ML estimates for materials that may not exist.

compound	space group	system	theory	result
Cr5 N2 Zr2	#12	(31-1) surface	ML-GGA-PBEsol	work function 3.90 eV
Co1 Cu2 Mo2 Na1 O7 Rb1	#15	-	ML-HSE06 hybrid DFT	estimated band gap 2.11 eV